# Estimates from a network trained on simulations for materials that may not exist (not first-principles results)

Zn8H10Br2FeN4O2 (space group C2/c, No. 15) by ML-r²SCAN+rVV10 shifted to the HSE06 gap → lowest photon energy with direct absorption coefficient α_dir ≥ 1 μm⁻¹ 3.38 eV
PbGe3O8 (space group I-42m) by ML-r²SCAN shifted to the HSE06 gap → lowest photon energy with direct absorption coefficient α_dir ≥ 1 μm⁻¹ 2.80 eV
RbLiCN2 (space group I4/mmm) by ML-r²SCAN+rVV10 shifted to the HSE06 gap → lowest photon energy with direct absorption coefficient α_dir ≥ 1 μm⁻¹ 5.57 eV
Ba2MgGe2O7 (space group P-421m) by ML-r²SCAN shifted to the HSE06 gap → lowest photon energy with direct absorption coefficient α_dir ≥ 1 μm⁻¹ 5.73 eV
C8H8F2N4Pd (space group P-1, No. 2) by ML-r²SCAN+rVV10 shifted to the HSE06 gap → lowest photon energy with direct absorption coefficient α_dir ≥ 1 μm⁻¹ 4.08 eV
(O2)PbF5 (space group P-1) by ML-r²SCAN+rVV10 shifted to the HSE06 gap → lowest photon energy with direct absorption coefficient α_dir ≥ 1 μm⁻¹ 2.66 eV
SnCaFe(PO4)2 (space group P-1) by ML-r²SCAN+U shifted to the HSE06 gap → lowest photon energy with direct absorption coefficient α_dir ≥ 1 μm⁻¹ 3.99 eV
Rb4BiRuI2F9 (space group P4/nmm) by ML-r²SCAN+rVV10 shifted to the HSE06 gap → lowest photon energy with direct absorption coefficient α_dir ≥ 1 μm⁻¹ 2.86 eV
Re3TlSe4Cl2 (space group P-1, No. 2) by ML-r²SCAN+rVV10 shifted to the HSE06 gap → lowest photon energy with direct absorption coefficient α_dir ≥ 1 μm⁻¹ 2.37 eV
KThBS4 (space group P21/m) by ML-r²SCAN shifted to the HSE06 gap → lowest photon energy with direct absorption coefficient α_dir ≥ 1 μm⁻¹ 3.46 eV
CaCo3O13As3 (space group P-1, No. 2) by ML-r²SCAN+U shifted to the HSE06 gap → lowest photon energy with direct absorption coefficient α_dir ≥ 1 μm⁻¹ 2.65 eV
Cs5Ga2H10Au3 (space group R-3m, No. 166) by ML-r²SCAN+rVV10 shifted to the HSE06 gap → lowest photon energy with direct absorption coefficient α_dir ≥ 1 μm⁻¹ 3.16 eV
FrTaP2 (space group I-42d) by ML-r²SCAN shifted to the HSE06 gap → lowest photon energy with direct absorption coefficient α_dir ≥ 1 μm⁻¹ 1.50 eV
Mn2Tl3F7 (space group I4/mmm, No. 139) by ML-r²SCAN+U shifted to the HSE06 gap → lowest photon energy with direct absorption coefficient α_dir ≥ 1 μm⁻¹ 4.43 eV
LaAgCa2S4 (space group P2/m, No. 10) by ML-r²SCAN shifted to the HSE06 gap → lowest photon energy with direct absorption coefficient α_dir ≥ 1 μm⁻¹ 3.16 eV
Ge16H22SeTi (space group P-1, No. 2) by ML-r²SCAN+rVV10 shifted to the HSE06 gap → lowest photon energy with direct absorption coefficient α_dir ≥ 1 μm⁻¹ 1.94 eV